Calculated results with some random noise added

monoclinic HfO2 (space group P21/c), Sr on Hf's site next to W on Hf's site by approximate HSE06 -> binding energy (positive if they attract) (Sr_Hf(-2) + W_Hf(-1) → Sr_Hf–W_Hf(-3)) -0.94 eV
AlN, O–N defect pair (O_N–N_i) by approximate HSE06 (remark: O_N–N_i(+3) is lower with its parts further apart; the host may rearrange around O_N–N_i(+3)) -> binding energy (positive if they attract) (O_N(+1) + N_i(+2) → O_N–N_i(+3)) -1.39 eV
ordered Hf0.5Zr0.5O2 (space group Pc), Ga–Ga defect pair (Ga_Hf–Ga_Hf), chemically ordered alloy by approximate HSE06 (remark: the host may rearrange around Ga_Hf–Ga_Hf(0)) -> binding energy (positive if they attract) (between neutral defects) 1.63 eV
Si, P–C defect pair (P_Si–C_i) by approximate HSE06 -> binding energy (positive if they attract) (Fermi level at mid-gap) 0.45 eV